{"formula": "Sr2Ca(BO3)2", "sg": "No. 164", "xc": "ML-r2SCAN", "average electron effective mass [m0]": 0.53}
{"formula": "S24H30F8Tl2O6", "sg": "P-1", "xc": "ML-r2SCAN+rVV10", "average electron effective mass [m0]": 2.9}
{"formula": "SrGe(AsO4)2", "sg": "No. 12", "xc": "ML-r2SCAN", "average electron effective mass [m0]": 0.46}
{"formula": "LiIn2Hg4HS8", "sg": "No. 32", "xc": "ML-r2SCAN", "average electron effective mass [m0]": 0.164}
{"formula": "Tl2SnTeO6", "sg": "No. 163", "xc": "ML-r2SCAN+rVV10", "average electron effective mass [m0]": 0.66}
{"formula": "BaAlF5", "sg": "No. 33", "xc": "ML-r2SCAN", "average electron effective mass [m0]": 0.53}
{"formula": "Cs4Te2Pb7Br4Cl2F20", "sg": "Cc", "xc": "ML-r2SCAN", "average electron effective mass [m0]": 4.0}
{"formula": "Ba2YCoO5", "sg": "No. 4", "xc": "ML-r2SCAN+U", "average electron effective mass [m0]": 36}
{"formula": "Zn3CoO4", "sg": "Pmn21", "xc": "ML-r2SCAN+U", "average electron effective mass [m0]": 0.240}
{"formula": "In2GaF5", "sg": "No. 123", "xc": "ML-r2SCAN", "average electron effective mass [m0]": 0.53}
{"formula": "Li2TlAlTe4", "sg": "No. 82", "xc": "ML-r2SCAN+rVV10", "average electron effective mass [m0]": 0.48}
{"formula": "ordered SrMg0.5Cd1.5Si3P6", "sg": "No. 156", "xc": "ML-r2SCAN", "average electron effective mass [m0]": 0.36}